Estimated by a model fitted to DFT

Mo₅Si₃(100) [I4/mcm] covered by TiSi(210) [Pnma] | surrogate r2SCAN+rVV10 | work of separation W_sep: 3.9 J/m²
Sr(001) bonded to OsB₂(110) | surrogate r2SCAN+rVV10 (remark: this method has passed no lab check, and failed one on pairs that react) | work of separation W_sep: 2.1 J/m²
Nb₂B₃(111) [Cmcm] covered by Mo(100) [Im3̄m] | surrogate r2SCAN+rVV10 | work of separation W_sep: 4.6 J/m²
Ca₂PI(101̄4) [R3̄m] covered by YSi₂(103) [I4₁/amd] | surrogate r2SCAN+rVV10 (remark: this method failed a lab check: work of separation) | work of separation W_sep: 0.6 J/m²
Fm-3m Co(100) on P63/mmc Ti(0001) | surrogate r2SCAN+rVV10 | work of separation W_sep: 5.7 J/m²
NaI(100) [Fm3̄m] covered by Sn(110) [I4₁/amd] | surrogate r2SCAN+rVV10 (remark: this method failed a lab check: work of separation) | work of separation W_sep: 0.2 J/m²
Im-3m W(110) on P-3m1 Ag2BaS2(10-11) | surrogate r2SCAN+rVV10 (remark: this method failed a lab check: work of separation) | work of separation W_sep: 1.7 J/m²
LaRhO₃(001) [Pnma] covered by Co₂MnGe(110) [Fm3̄m] | surrogate r2SCAN+rVV10 (remark: this method failed a lab check: work of separation) | work of separation W_sep: 3 J/m²
La₄Ti₃O₁₂(101̄4) [R3̄] covered by YB₁₂(100) [Fm3̄m] | surrogate r2SCAN+rVV10 (remark: this method failed a lab check: work of separation) | work of separation W_sep: 1.5 J/m²
Rb₃AuO(110) [Pm3̄m] covered by SrSn(111) [Cmcm] | surrogate r2SCAN+rVV10 (remark: this method failed a lab check: work of separation) | work of separation W_sep: 0.6 J/m²
BaO(100) [Fm3̄m] covered by ZrPtGe(100) [Pnma] | surrogate r2SCAN+rVV10 (remark: this method failed a lab check: work of separation) | work of separation W_sep: 2.1 J/m²
Cmcm ScSi(111) on R-3m LaCuO2(11-20) | surrogate r2SCAN+rVV10 (remark: this method failed a lab check: work of separation) | work of separation W_sep: 1.1 J/m²